crystal & space group & system & theory & remark & result \\
\hline
monoclinic BaZnF$_{4}$ & #15 & Ni$_{F}$ center, defect formation energy minimized over growth conditions & ML-r2SCAN with HSE06 band edges & further charges may be stable & midgap formation energy 1.81 eV \\
tetragonal AgAlS$_{2}$ & #122 & Ag$_{Al}$ center, defect formation energy minimized over growth conditions & ML-r2SCAN with HSE06 band edges & further charges may be stable & midgap formation energy 0.88 eV \\
orthorhombic NbO(AsO$_{4}$) & #62 & Nb$_{As}$ center, defect formation energy minimized over growth conditions & ML-r2SCAN with HSE06 band edges & further charges may be stable & midgap formation energy 1.08 eV \\
tetragonal MgBeSe$_{2}$ & #122 & Al$_{Be}$ center, defect formation energy minimized over growth conditions & ML-r2SCAN with HSE06 band edges & further charges may be stable & midgap formation energy -0.19 eV \\
orthorhombic SrS$_{3}$ & #41 & Co$_{i}$ center, defect formation energy minimized over growth conditions & ML-r2SCAN+rVV10 with HSE06 band edges & further charges may be stable & midgap formation energy 1.71 eV \\
monoclinic LiAl$_{4}$O$_{5}$(OH)$_{3}$ & #6 & Ga$_{i}$ center & an ML model of the study of a defect (r2SCAN, against HSE06's band edges, with one trapped carrier's self-interaction removed) & further charges may be stable & defect formation energy E$_{f}$ (E$_{F}$ at midgap, most favorable chemical potentials) 6.52 eV \\
trigonal Pb$_{2}$(BO$_{3}$)Br & #150 & Si$_{B}$ center, defect formation energy minimized over growth conditions & ML-r2SCAN with HSE06 band edges & further charges may be stable & midgap formation energy 1.82 eV \\
Cs2RbS3 & R3m & Zn on S's site, in the growth that favours it most & ML-r2SCAN+rVV10 with HSE06 band edges & further charges may be stable & midgap formation energy 2.35 eV \\